Surrogate-model predictions:

ML-r2SCAN+rVV10 run on arsenic (Cmce), dilute Pt impurity finished: solution energy relative to the elemental solute = 0.0 eV
ML-r²SCAN run on aluminum (Fm-3m), dilute Cu impurity finished: solution energy relative to the elemental solute = -0.1 eV